This document contains no calculations or measurements, only machine-learned estimates of what each named method would give. Some random noise has been added.

What does ML-r2SCAN give for the interfacial work of separation of the Au(001)/IrO2(110) (rutile type) stack with 0.78 ML of phosphorus between the layers (remark: not checked against measurements)? 1.30 J m-2.
The entry for an interface holding chlorine impurities at 6.7e14 cm⁻² between K(110) and Ta-ended TaN(0001) (tungsten carbide structure) (remark: not checked against measurements) records the ML-r2SCAN interfacial work of separation (both surfaces relaxed, impurity retained by the one that binds it more strongly) as 0.60 J m-2.
ML-r2SCAN+rVV10 relaxed work of separation for ZnAl2O4(001) (spinel type) covered first with 1/4 ML of hydrogen and then with Sn(100) (remark: this method failed a lab check: a work of adhesion's change between two substrates): 0.4 J m-2.
The ML-r2SCAN prediction for the relaxed work of separation (cost per unit area of detaching the film, with the impurity on the more favourable face) of Pd(111)/VB(111) (CrB type) with a sheet density of 6.7e14 carbon atoms per cm² between film and substrate (remark: not checked against measurements) is 3.13 J m-2.
The entry for a layer of Pd(111) on a substrate of MoC(10-10) (tungsten carbide type) with an amount of nitrogen equivalent to 1/2 ML sandwiched between them (remark: not checked against measurements) records the ML-r2SCAN relaxed interfacial work of separation as about 2.2 J m-2.
The ML-r2SCAN+rVV10 value of the impurity-modified work of separation for Zn(0001) on Ta2C(01-12) (anti-CdI2 type) with 2.2 atoms/nm² of chlorine where the two meet (remark: this method has passed no lab check, and failed one on pairs that react) is 1.8 J m-2.
The ML-r2SCAN relaxed film-substrate work of separation for Au(001) on MgO(001) (rock salt type) with 1/2 ML of sulfur where the two meet (remark: not checked against measurements) is 0.5 J m-2.
The table lists the ML-r2SCAN interfacial work of separation for the Al(111)/Al-ended AlB2(0001) (aluminium diboride type) stack with 5.4e14 nitrogen atoms per square centimetre between the layers (remark: not checked against measurements) as 1.1 J m-2.
For the interface between Os(0001) and Ga2O3(100) (β-gallia structure) containing hydrogen impurities at 1.1e15 cm⁻² (remark: not checked against measurements), the ML-r2SCAN work of separation is about 0.25 J m-2.
Our ML-r2SCAN estimate of the relaxed separation energy per unit area for Zn(0001) on Ti-ended Ti2AlC(0001) (211 MAX type) with chromium at a coverage of 0.56 ML where the two meet (remark: not checked against measurements) is 3.18 J m-2.
With ML-r2SCAN, the relaxed work of adhesion for a layer of In(101) on a substrate of La-ended La2SiO5(010) (X1 oxyorthosilicate type) with 1/4 ML of hydrogen sandwiched between them (remark: not checked against measurements) is 0.5 J m-2.
Question: For MgAl2O4(001) (spinel type) covered first with 3.1 atoms of chlorine per square nanometre and then with Sc(0001) (remark: not checked against measurements), what is the work of separation in ML-r2SCAN? Answer: 0.0 J m-2.
Within the ML-r2SCAN approximation, the impurity-modified work of separation for an overlayer of Sr(001) on SnO(001) (litharge type) with sulfur impurities at 2.6e14 cm⁻² at the buried interface (remark: not checked against measurements) takes the value 0.6 J m-2.
The table lists the ML-r2SCAN+rVV10 relaxed adhesion energy (work per area to split the interface, minimized over which surface keeps the impurity) for Au(001)/ZrO2(210) (polar orthorhombic hafnia structure) with 12.1 atoms of boron per square nanometre between film and substrate (remark: this method failed a lab check: a work of adhesion's change between two substrates) as about 1.52 J m-2.
Going by ML-r2SCAN+rVV10, the relaxed work of separation (impurity left on the energetically preferred surface) for the interface between Ag(111) and HfO2(111) (baddeleyite structure) containing a sheet density of 4.1e14 chromium atoms per cm² (remark: this method failed a lab check: a work of adhesion's change between two substrates) should be 1.25 J m-2.
Turning to ZnGa2O4(001) (spinel type) coated with Ir(111), with 4.3 atoms of oxygen per square nanometre at the boundary (remark: not checked against measurements), the ML-r2SCAN work of separation after relaxation amounts to 0.2 J m-2.
In this work, the interfacial work of separation (both surfaces relaxed, impurity retained by the one that binds it more strongly) for RuAl(110) in contact with VC(110) (rock salt type) across an interface containing 5.5 atoms/nm² of sulfur (remark: not checked against measurements) at the ML-r2SCAN level is about 1.12 J m-2.
